Rough figures, taken from calculations and perturbed at random.

When a defect pair of interstitial H and a missing Te atom in zinc blende cadmium(II) telluride (F4̄3m, no. 216) is treated with approximate HSE, the association energy (Fermi level in the middle of the gap, positive means attraction) is 1.2 eV.
Question: For v_Y-mediated Mg_Y diffusion in bixbyite yttrium(III) oxide (net charge -4) (remark: The guest and the vacancy have formal charges of one sign, so they may repel, and be kept together only by the definition), what is the three-dimensional migration energy in approximate r²SCAN? Answer: 2.69 eV.
The approximate r²SCAN (Ansatz, on VASP's structure, spin orbit: False) number for the segregation energy E_seg from the bulk of the Sb-doped a-Ti₀.₅₀Si₀.₅₀/Si contact (wide sample 6, dopant on Si site 22 in the film, next to 5 Ti + 2 Si) is about -0.4 eV.
In this work, the lowest energy found at a separation of 4.44 Å relative to the nearest-neighbor pair (charge state 0) for a defect pair of O replacing S and O replacing S in tungstenite (tungsten disulphide) (P6₃/mmc, no. 194) at the approximate r²SCAN level is 0.0 eV.
The approximate r²SCAN data give the ideal work of separation with unrelaxed surfaces for a film of Ta₃Ni on a-SiO₂ (remark: a learned potential made the glass) as about 2.26 J/m².
Method: approximate r²SCAN; property: highest transition-state energy among solute hops; structure: v_Si-mediated N_Si diffusion in diamond-cubic elemental silicon (singly negative, unpaired electrons: 2); value: 2.42 eV.
